Surrogate-model predictions

formula, functional, remark, work of separation [J/m²]
Pd (001)/MnP-type PdSi (011), ML-estimated r²SCAN+rVV10, "this method has passed no lab check, and failed one on pairs that react", 3.9
Ba2ZnO3 (001) with a monoclinic Ga2O3 (100) overlayer, ML-estimated r²SCAN+rVV10, -, 1.15
Cmmm Ta5B6(010) on Im-3m Mo(100), ML-estimated r²SCAN+rVV10, -, 6.36
Ru7B3 (10-10) with a Pt (111) overlayer, ML-estimated r²SCAN+rVV10, -, 4.17
Pm-3m Sr3SnO(100) on Pm-3n V3Si(100), ML-estimated r²SCAN+rVV10, -, 1.89
Nb2GaC (0001) with a Ru2Si (001) overlayer, ML-estimated r²SCAN+rVV10, -, 5.15
CsCl (110) with a Mg2GeO4 (110) overlayer, ML-estimated r²SCAN+rVV10, -, 1.08
Co2MnAl (111) with a MgAu (111) overlayer, ML-estimated r²SCAN+rVV10, -, 2.85
Im-3m Nb(110) on Pm-3m TiIr3(100), ML-estimated r²SCAN+rVV10, -, 6.38
TmOI (001) with a BaWO4 (112) overlayer, ML-estimated r²SCAN+rVV10, -, 0.28
Ce(001) on MoN(0001) (δ-MoN structure), ML-estimated r²SCAN+rVV10, "this method has passed no lab check, and failed one on pairs that react", 4.18
CuMnAs (100) with a V3B4 (001) overlayer, ML-estimated r²SCAN+rVV10, -, 3.47
MgV2O6 (10-1) with a Cu (100) overlayer, ML-estimated r²SCAN+rVV10, this method failed a lab check: work of separation, 1.07
Nb2O5 (001) with a FeAl6 (111) overlayer, ML-estimated r²SCAN+rVV10, this method failed a lab check: work of separation, 1.41
Mo(110) on LaPO4(001) (monazite structure), ML-estimated r²SCAN+rVV10, this method failed a lab check: a work of adhesion's change between two substrates, 1.1
Pbcn V2C(010) on Fm-3m Ag(111), ML-estimated r²SCAN+rVV10, -, 2.54
hexagonal CdSe (0001)A with a TiTc (111) overlayer, ML-estimated r²SCAN+rVV10, this method failed a lab check: work of separation, 2.52
P-4m2 AlInAs2(001) [zincblende (100)] on Pnnm FeSe2(101), ML-estimated r²SCAN+rVV10, -, 0.86
Pnma PtSi(100) on P21/c Co2Al9(101), ML-estimated r²SCAN+rVV10, -, 3.38
K2HgO2 (001) with a Bi4Se3 (0001) overlayer, ML-estimated r²SCAN+rVV10, this method failed a lab check: work of separation, 0.28
TaP (001) with a NbTe2 (20-1) overlayer, ML-estimated r²SCAN+rVV10, -, 2.43
Fm-3m PbS(111) on P4/nmm LaOF(101), ML-estimated r²SCAN+rVV10, -, 0.43
BiAlO3 (11-20) with a Nb2GaC (0001) overlayer, ML-estimated r²SCAN+rVV10, this method failed a lab check: work of separation, 3.82
As2S3 (010) with a HfIr3 (100) overlayer, ML-estimated r²SCAN+rVV10, this method failed a lab check: work of separation, 2.75
F-43m InP(111)B on R-3 MgPdF6(0001), ML-estimated r²SCAN+rVV10, -, 1.26
TiSi2 (001) (Fddd) with a Pd (110) overlayer, ML-estimated r²SCAN+rVV10, -, 4.24
Sr2NBr (0001) with a KAgO (110) overlayer, ML-estimated r²SCAN+rVV10, -, 0.28
GeS (100) with a BeSiN2 (010) overlayer, ML-estimated r²SCAN+rVV10, -, 0.69
ZrRh3 (110) with a Ni2B (211) overlayer, ML-estimated r²SCAN+rVV10, -, 4.07
tetragonal GeO2 (100) with an AgGaTe2 (110) overlayer, ML-estimated r²SCAN+rVV10, -, 0.39
Nb3Si (100) with an ErMg (100) overlayer, ML-estimated r²SCAN+rVV10, -, 3.28
TiAl3 (112) with a Zr9S2 (101) overlayer, ML-estimated r²SCAN+rVV10, -, 2.9